Task: estimate the ML-r2SCAN result for BaPbV2O7 (space group Cc).
Answer: optical dielectric constant calculated with r2SCAN 4.07

Q: What does ML-r2SCAN give for MgMnF<sub>4</sub> (space group I4<sub>1</sub>/a)?
A: The high-frequency dielectric constant is 2.28.

Task: estimate the ML-r2SCAN result for BaSi2Ag4Au2S8 (space group I-42m).
Answer: high-frequency dielectric constant 6.44

Q: What does ML-HSE06 give for Ge(TeO3)2 (space group P21/c)?
A: The high-frequency dielectric constant is 3.49.

Q: What does ML-HSE06 give for La4TiMoO11 (space group P21)?
A: The high-frequency dielectric constant is 4.23.

Task: estimate the ML-r2SCANh result for NdAgO<sub>2</sub> (space group R-3m).
Answer: high-frequency dielectric constant 4.18

Task: estimate the ML-HSE06 result for Cd<sub>4</sub>OS<sub>3</sub> (space group I-42m).
Answer: high-frequency dielectric constant 5.21

Task: estimate the ML-HSE06 result for K<sub>5</sub>Mg<sub>3</sub>Cd<sub>2</sub>As<sub>5</sub> (space group P2<sub>1</sub>2<sub>1</sub>2).
Answer: high-frequency dielectric constant 6.91